Estimates for ideal, clean interfaces

La(111) on top of LaScO$_3$(001) was studied in ML-predicted r2SCAN+rVV10 (remark: this method failed a lab check: a work of adhesion's change between two substrates), where its W$_{sep}$ equals 1.4 J m-2.